Machine-learning estimates, not calculations

{"formula": "monoclinic zirconium(IV) oxide", "sg": "P2_1/c, No. 14", "case": "lutetium-hafnium pair (Lu_Zr–Hf_Zr)", "xc": "ML-estimated HSE06", "binding energy (> 0 is attractive) for (Hf_Zr–Lu_Zr)^0 from Hf_Zr^0 + Lu_Zr^0 [eV]": 0}